Estimates, from a fitted model

# ML-estimated lattice constant a [nm]; ML-estimated bulk modulus [GPa]; ML-estimated atomic volume Ω [Å³ per atom]
I4/mmm Mg2ZnN2: 0.3240 105 12.44
Fd-3m AsCrO7Sc2: 0.859 206 10.60
P63/mmc HoSe2: 0.3954 80 22.4
Pa-3 Ni0.94Co0.06Cu0.01As0.98SeS0.01: 0.649 99 16.61
P63/mmc Ba2Ca2Al2O: 0.5396 36.9 29.1
P63/mmc AuNbS2: 0.3297 105 18.16
P63/mcm La3AlAs5: 0.942 73 24.1
P-31c CdF6GaLi: 0.4883 64 11.85
I4mm CoFeGe3: 0.4486 131 14.19
P-6m2 Br40C14KSi18: 1.020 10.8 28.2
Fm-3m CdTi2Y: 0.4232 75 21.4
P63/mmc CGaLi: 0.3439 95 11.07
P63/mmc SmSn3V: 0.746 78 23.0
F-43m FeGaIrZr: 0.638 194 14.78
R-3 Ca3LaNb3O12: 0.787 131 13.04
Pm-3m DySe: 0.5462 85 23.1